O9H7IrN2 (space group P2_1, monoclinic), point defect Si_N
functional: ML-r2SCAN+rVV10 with HSE06 band edges
remark: further charges may be stable
(0/+1) thermodynamic transition level below the conduction band edge: 2.35 eV

Al11O15N (space group P1, triclinic), point defect Sb_N
functional: ML-r2SCAN with HSE06 band edges
remark: further charges may be stable
(0/+1) thermodynamic transition level below the conduction band edge: 2.55 eV

RhSbSe (space group P2_13, cubic), point defect Br_Se
functional: ML-DD-RSH-CAM
remark: further charges may be stable
(0/+1) thermodynamic transition level below the conduction band edge: 0.01 eV

In2CF2 (space group P-3m1), F vacancy
functional: ML-HSE06
remark: further charges may be stable
(0/+1) thermodynamic transition level below the conduction band edge: 0.03 eV

InSiTe3 (space group C2/m, monoclinic), point defect I_Te
functional: ML-HSE06
remark: further charges may be stable
(0/+1) thermodynamic transition level below the conduction band edge: 0.03 eV

SnCoTe (space group Pbca, orthorhombic), point defect H_Te
functional: ML-r2SCAN with HSE06 band edges
remark: further charges may be stable
(0/+1) thermodynamic transition level below the conduction band edge: 0.28 eV

ZnMgSe2 (space group Pmn2_1, orthorhombic), point defect Se_Zn
functional: ML-r2SCAN+rVV10 with HSE06 band edges
remark: further charges may be stable
(0/+1) thermodynamic transition level below the conduction band edge: 2.32 eV

Sc2Se3 (space group C2/m), I on Se's site
functional: ML-HSE06
remark: further charges may be stable
(0/+1) thermodynamic transition level below the conduction band edge: 0.01 eV